Surrogate-model predictions

4H-SiC, one Cl atom in place of a host C atom next to the Cu-on-Si substitution; ML-estimated HSE06 (remark: shallow levels aren't counted); +2/+1 level, VBM-referenced 0.27 eV
corundum (Al2O3), complex of an interstitial Ni atom and Ti at a site normally held by Al at nearest-neighbour separation; surrogate HSE06 (remark: shallow levels aren't counted); transition level above valence band (0/-1) 6.08 eV
monoclinic HfO2, P_Hf-W_Hf pair; ML-estimated HSE06 (remark: shallow levels aren't counted); position of the -2/-3 level above the VBM 4.97 eV